Calculated results with some random noise added

| crystal | space group | case | functional | remark | result |
|---|---|---|---|---|---|
| 4H-silicon carbide | P6₃mc | phosphorus on the silicon site adjacent to an interstitial fluorine atom (P_{Si}–Fᵢ) | approximate HSE06 | - | (+2/0) transition level above the valence band 0.34 eV |
| m-hafnium oxide | - | lutetium on the hafnium site adjacent to an interstitial fluorine atom (Lu_{Hf}–Fᵢ) | approximate HSE06 | the host may rearrange around Lu_Hf–F_i(-1); Lu_Hf–F_i can rearrange into a lower defect | (−1/−2) double acceptor level above the valence band 2.15 eV |